Estimated by a model fitted to DFT

Crystal	Method	Remark	Work per unit area to separate the interface into two free surfaces [J m⁻²]
lanthanum chromite (100) grown on neodymium gallate (001)	ML-estimated r²SCAN+rVV10	-	3.27
film of LaMg(111) [Pm$\bar{3}$m] on Cr$_{3}$C$_{2}$(001) [Pnma]	ML-estimated r²SCAN+rVV10	-	2.65
Pnma HfSi(210) on Pnma CaMnO3(010)	ML-estimated r²SCAN+rVV10	this method failed a lab check: work of separation	2.95
film of SrO(100) [Fm$\bar{3}$m] on Ca$_{2}$Ge(001) [Pnma]	ML-estimated r²SCAN+rVV10	-	0.75
film of Ti$_{3}$AlC$_{2}$(0001) [P6$_{3}$/mmc] on CaSnF$_{6}$(11$\bar{2}$0) [R$\bar{3}$]	ML-estimated r²SCAN+rVV10	this method failed a lab check: work of separation	3.5
I4/mcm W2B(101) on I4/mmm In(101)	ML-estimated r²SCAN+rVV10	-	2.84
Pmn21 WTe2(001) on Cmcm ScSi(111)	ML-estimated r²SCAN+rVV10	-	0.67
film of BaTe$_{2}$(112) [I4/mcm] on Ca$_{4}$Bi$_{2}$O(001) [I4/mmm]	ML-estimated r²SCAN+rVV10	-	0.49
Fddd TiSi2(001) on P6/mmm SrPd5(0001)	ML-estimated r²SCAN+rVV10	-	4.21
film of PtCoO$_{2}$(0001) [R$\bar{3}$m] on CuInS$_{2}$(103) [I$\bar{4}$2d]	ML-estimated r²SCAN+rVV10	this method failed a lab check: work of separation	3.4
film of YSi$_{2}$(001) [I4$_{1}$/amd] on NbP(001) [I4$_{1}$md]	ML-estimated r²SCAN+rVV10	-	3.61
C2/m Ni3Sn4(001) on Pm-3m TlCl(110)	ML-estimated r²SCAN+rVV10	this method failed a lab check: work of separation	0.63
film of Ti$_{2}$O$_{3}$(11$\bar{2}$0) [R$\bar{3}$c] on Ru(10$\bar{1}$1) [P6$_{3}$/mmc]	ML-estimated r²SCAN+rVV10	-	2.97
P63/mcm Ti5Si3(0001) on P63/mmc BN(0001)	ML-estimated r²SCAN+rVV10	this method failed a lab check: work of separation	0.78
film of W$_{2}$C(010) [Pbcn] on TaSb$_{2}$(001) [C2/m]	ML-estimated r²SCAN+rVV10	-	4.55
film of PtIn$_{2}$(110) [Fm$\bar{3}$m] on MgSc$_{2}$S$_{4}$(110) [Fd$\bar{3}$m]	ML-estimated r²SCAN+rVV10	this method failed a lab check: work of separation	0.77